# Predictions of a model fitted to DFT for real and hypothetical materials

BiZr2NbO8 (P-1) / ML-r2SCAN+rVV10 / energy offset of the second conduction band from the first: 0.2 eV
Bi3 F17 Sr4 (P1) / ML-DFT (r2SCAN) / energy offset of the second conduction band from the first: 0.2 eV